## I4/mmm Mn3Ga(001) on P42/mnm SnO2(100)
ML-r2SCAN+rVV10 results
remark: this method failed a lab check
interface separation energy: 2.94 J m-2